Machine-learning estimates, not calculations

* SiC, Si-site Ni with an adjacent Si vacancy, q = +1, 4H: ML-estimated HSE06 energy barrier for diffusion (excluding formation) 4.72 eV